Source of all values: a machine-learned model estimating the named method's output, not calculations or measurements. Some random noise has been added.

Q: What is the estimated r2SCAN+rVV10 work of separation for the Ru(0001)/Pd-ended PdCoO2(0001) (delafossite structure) boundary decorated with 1.0e15 atoms/cm² of S (remark: this method has passed no lab check, and failed one on pairs that react)? A: 2.8 J/m2.
In the case of a complex of the O-on-Ge substitution and interstitial N at nearest-neighbour separation in SiGe, the binding energy (separated minus paired, all defects neutral) from estimated HSE06 is 2.9 eV.
For a system consisting of the Sb-on-Si substitution at the interface between Ta2AlC and Si(001) (remark: an idealized interface), the estimated r2SCAN interfacial dopant segregation energy is -0.45 eV.
Here the neutral-pair binding energy (positive when the pair is more stable than its separate neutral parts) for a pair of adjacent defects in monoclinic ZrO2 comprising Ti on the Zr sublattice and the Na_Zr substitutional defect is given by estimated HSE06 as about 0.7 eV.
For the Sn(100)/molybdenum disilicide-type WSi2(001) interface after the addition of H at a dose of 3.9e14 cm^-2 (remark: this method has passed no lab check, and failed one on pairs that react), the relaxed work of separation (impurity left on the energetically preferred surface) expected from estimated r2SCAN+rVV10 is 1.7 J/m².
Estimated segregation energy (final minus initial energy as the dopant leaves the semiconductor interior for the best interface site) for an interstitial Sc atom placed at the V3Ge (relaxed from COD 1538974)-on-Ge(110) interface (remark: an idealized interface) (estimated r2SCAN): -2.6 eV.
For the nearest-neighbour pair of the Nb interstitial and a substitutional B atom in Ge, estimated HSE06 gives the neutral-pair binding energy (positive when the pair is more stable than its separate neutral parts) as 1.8 eV.
The predicted interfacial segregation energy for the In_Ge substitutional defect where YGe (CrB type) meets Ge(001) (remark: an idealized interface), using estimated r2SCAN, is about -0.89 eV.
The estimated HSE06 functional places the incremental interstitial binding energy for the vanadium interstitial added to a monovacancy with two Al substituted in its first shell in Si (remark: all defects neutral) at 3.0 eV.
Estimated HSE06 | Mo at a site normally held by Sr and one Ge atom in place of a host Ti atom on neighbouring sites in tetragonal SrTiO3 (remark: all defects neutral) | pair binding energy | 0.4 eV
